# Output of a DFT surrogate for real and hypothetical materials

## Sr7Ge2Te3 in #12
ML-r²SCAN+rVV10 results
B_0: 30.1 GPa

## CsLa5Ni12Ge12 in #13
ML-DFT (r2SCAN) results
B_0: 65 GPa